Estimates, from a fitted model

Columns: ML-estimated static dielectric constant; ML-estimated temperature of fusion [K]; ML-estimated band gap [electron volts]
Ta2Nb2Zn5O15 is 16 1673 3.7
AlO is 7.6 1923 3.6
PdCl4 is 5.0 386 1.4
Nd2MnCoS6 is 21 1420 0.9
YGeO3 is 10 1983 4.9
Ru0.9Ir0.1Se2 is 20 1659 0.79
Sr2Ti2CuO7 is 25 1894 2.4
CeYbTaO6 [Pnma] is 25 2254 3.4
CsLaWTeO8 is 15 1536 3.5
Tb2N2CS2 is 11 1683 3.3
Ca5Sb2P2O15 is 12 1878 5.2
CaFe3GeBO9 is 15 1476 2.3
Mg0.9Be0.1Te is 7.7 1357 3.5
Sr3Sc2O5S is 19 2078 4.4
CsCl0.97F0.03 is 6.8 890 8.2
Y6Cu7PbO18 is 13 1777 2.0